formula  symmetry  functional  largest longitudinal d [pC/N]
Cu$_3$PS$_2$Se$_2$  P1  ML-r²SCAN+rVV10 and r²SCAN  1.6
AgGaGeSe$_4$  Cmc2$_1$  ML-r²SCAN+rVV10 and r²SCAN  3.1
GaNi$_2$SbTa$_2$  I-42d  ML-r2SCAN  1.6
AgGeSbTe$_4$  I-4  ML-r²SCAN+rVV10 and r²SCAN  9.5